The following values are all machine-learning estimates of the named functional's results, rather than calculations or measurements. Some random noise has been added.

We consider a monovacancy with three Be substituted in its first shell in germanium after capturing one S atom in an interstitial position, for which the ML-predicted HSE06 attachment energy (one extra neutral interstitial joining a neutral cluster, positive if bound) is 5.47 eV.
Using ML-predicted r2SCAN, we find that the interface segregation energy for an extra Fe atom between lattice sites at the junction of Re2P (relaxed from COD 9009204) and Si(001) (remark: an idealized interface) is about -2.57 eV.
The ML-predicted r2SCAN prediction for the segregation energy (minimum dopant energy over interface sites minus its energy within the semiconductor) of a single Zr interstitial sitting between the Sb film and the Si(111) surface (remark: an idealized interface) is -2.26 eV.
ML-predicted HSE06 puts the binding energy (neutral pair relative to its separate neutral parts, positive if bound) for a single Cu interstitial next to C substituting for S in ZnS (F-43m) at 3.6 eV.
